Estimates, from a fitted model

# ML-estimated work function [electronvolts]; ML-estimated mean atomic volume [Å³]; ML-estimated room-temperature thermal conductivity [W/(m K)]; ML-estimated bulk modulus [GPa]; ML-estimated modulus of rigidity [GPa]
Be0.06Cd0.94Te 4.99, 32.6, 2.4, 42.9, 14.9
Si₀.₀₃Bi₁.₉₇O₃ 5.06, 16.30, 1.1, 62, 28.3
lithium neodymium silicide LiNdSi 2.86, 21.5, 2.7, 61, 42.3
SnAg₅CI₃N₂ 4.85, 24.5, 0.40, 28.5, 8.7
Zn1.1Sn0.9N2 4.63, 13.19, 29, 138, 72
barium platinum oxide Ba₆PtO₈ 3.18, 18.51, 1.5, 86, 36.8
Si2GeS5 5.50, 23.5, 2.7, 18.9, 13.3
WFe₃ intermetallic 4.67, 12.20, 15, 227, 114
Ag0.018Cu1.782Se 5.09, 16.93, 1.8, 79, 17.3
Nb0.6Pt0.4 4.40, 16.66, 11, 244, 84
Cu₀.₉₉Ni₀.₀₁ intermetallic 4.65, 11.74, 360, 140, 48.7
magnesium iron phosphide MgFe₂P₂ 4.23, 13.18, 6.3, 98, 66
samarium lead oxide Sm₃PbO 3.23, 23.9, 2.7, 78, 38.6
cesium ruthenium iridium phosphide CsRu₀.₈Ir₁.₂P₂ 1.50, 22.0, 12, 60, 38.4
ErTl2TeI6Br3 5.13, 39.3, 0.31, 13.8, 6.3
niobium tin sulfide Nb₂SnS₄ 4.45, 20.7, 5.5, 74, 39.2